Learned estimates of DFT results for materials that may not exist:

When RbMnZrF7 in Cmcm is calculated with ML-r2SCAN+U+rVV10, the magnetic moment is 0.000 μB per atom.
When Zr5B5PtRh4 in Cmcm is calculated with ML-DFT (r2SCAN), the magnetic moment is 0.000 μB per atom.